# Surrogate-model predictions for real and hypothetical materials

When a (31-1) slab of cobalt indium telluride Co2InTe3 (space group Cc) is calculated with ML-RPBE, the RPBE-calculated hydrogen adsorption energy ΔE_H* is 0.29 eV.
When a Ca2C2Te(13-1) slab (space group C2/m) is calculated with an ML model of the study of adsorption in HSE06 (starting from r2SCAN's structures), the energy of adsorption of OH from the Heyd–Scuseria–Ernzerhof (HSE06) functional is 0.07 eV.
When an intermetallic YScPtCu(001) slab (space group Amm2) is calculated with an ML model of the study of adsorption in HSE06+D4 (starting from r2SCAN's structures), the adsorption energy E_ads of CO calculated using HSE06 with the D4 dispersion correction is -1.90 eV.
When a (20-1) slab of cobalt niobium sulfide CoNb4S4 (space group C2/m) is calculated with an ML model of the study of adsorption in HSE06 (starting from r2SCAN's structures), the energy of nitrogen adsorption with the Heyd–Scuseria–Ernzerhof (HSE06) functional is -0.02 eV.
When an intermetallic Ni3Pt5(010) slab (space group P-1) is calculated with an ML model of the study of adsorption in HSE06 (starting from r2SCAN's structures), the energy of hydrogen adsorption with the Heyd–Scuseria–Ernzerhof (HSE06) functional is -0.63 eV.
We ran ML-RPBE on a (130) slab of zirconium aluminum nitride Zr4AlN2 (space group Cmcm) and found that its RPBE-calculated oxygen adsorption energy ΔE_O* is -2.78 eV.
We ran ML-RPBE on an intermetallic MgTiIr2(110) slab (space group Fm-3m) and found that its RPBE-calculated carbon adsorption energy ΔE_C* is 1.49 eV.
We ran ML-RPBE on an intermetallic Mg7Ga2(111) slab (space group P-31m) and found that its RPBE-calculated hydrogen adsorption energy ΔE_H* is -0.03 eV.
When an intermetallic Mg2ZrPd(100) slab (space group F-43m) is calculated with an ML model of the study of adsorption in HSE06 (starting from r2SCAN's structures), the energy of adsorption of OH from the Heyd–Scuseria–Ernzerhof (HSE06) functional is -2.02 eV.
When an intermetallic Th2ZnAgAu8(10-10) slab (space group P-3m1) is calculated with ML-RPBE, the RPBE-calculated carbon adsorption energy ΔE_C* is 3.44 eV.
When the (001) surface of KGdHfO4 (space group P-421m) is calculated with an ML model of the study of adsorption in HSE06 (starting from r2SCAN+rVV10's structures), the energy of sulfur adsorption with the Heyd–Scuseria–Ernzerhof (HSE06) functional is 1.03 eV.
We ran an ML model of the study of adsorption in HSE06+D4 (starting from r2SCAN's structures) on an antiperovskite Ce3SnN(100) slab and found that its ΔE_ads of H (HSE06-D4) is -0.88 eV.
We ran an ML model of the study of adsorption in HSE06+D4 (starting from r2SCAN's structures) on a (001) slab of barium thallium gallium oxide Ba2TlGaO5 (space group Imma) and found that its ΔE_ads of F (HSE06-D4) is 0.27 eV.
We ran ML-RPBE on a Sc4Si3Se(131) slab (space group Cmmm) and found that its E_ads of OH (RPBE) is -1.17 eV.
When an IrSeO4(201) slab (space group Cmcm) is calculated with an ML model of the study of adsorption in HSE06+D4 (starting from r2SCAN's structures), the adsorption energy E_ads of CO calculated using HSE06 with the D4 dispersion correction is -2.48 eV.
We ran an ML model of the study of adsorption in HSE06+D4 (starting from r2SCAN's structures) on the (100) surface of YbGaO3 (space group Pnma) and found that its adsorption energy E_ads of OH calculated using HSE06 with the D4 dispersion correction is 0.85 eV.
We ran an ML model of the study of adsorption in HSE06+D4 (starting from r2SCAN+rVV10's structures) on an intermetallic Ni3In2Bi5(010) slab (space group P-1) and found that its ΔE_ads of C (HSE06-D4) is 3.95 eV.
When an intermetallic Co2Ni8Pd(131) slab (space group C2/m) is calculated with an ML model of the study of adsorption in HSE06 (starting from r2SCAN+rVV10's structures), the energy of adsorption of CO from the Heyd–Scuseria–Ernzerhof (HSE06) functional is -1.76 eV.
When the (131) surface of HoCoAs2 (space group Cmcm) is calculated with ML-RPBE, the RPBE-calculated hydrogen adsorption energy ΔE_H* is -0.17 eV.
We ran ML-RPBE on a (100) slab of scandium niobium tungsten carbide ScNbWC3 (space group I4mm) and found that its E_ads of COOH (RPBE) is -0.75 eV.
We ran ML-r2SCAN on an intermetallic AlTaW2(10-14) slab (space group R-3m) and found that its r2SCAN Ead(H2O) is -0.89 eV.
We ran ML-RPBE on the (10-12) surface of Zr2Mn3Al (space group P63/mmc) and found that its E_ads of OH (RPBE) is -1.80 eV.
We ran ML-RPBE on an intermetallic PtCu5(10-10) slab (space group P6/mmm) and found that its RPBE-calculated hydrogen adsorption energy ΔE_H* is -0.27 eV.
When a (10-14) slab of magnesium zirconium indium carbide MgZr2In3C6 (space group P-3m1) is calculated with ML-r2SCAN, the r2SCAN-calculated hydrogen adsorption energy ΔE_H is -0.96 eV.